Machine-learning estimates, not calculations

At the surrogate r2SCAN+rVV10 level, Pm-3m PbTiO3(100) on I4/mmm Th2N2Te(102) shows a work of separation of 1.99 J/m2.
According to surrogate r2SCAN+rVV10, Fm-3m CeO2(111) on I4/mmm Na4OI2(001) has a work of separation of 0.28 J/m2.